These calculated values have been blurred a little, so none is exact

Formula	Symmetry	Case	Theory	E_bind (energy released on pairing) for (Sc_Hf–Sn_Hf)′ from Sc_Hf′ + Sn_Hf× [eV]
monoclinic HfO2	P21/c	Sc on Hf's site next to Sn on Hf's site	approximate HSE	-0.07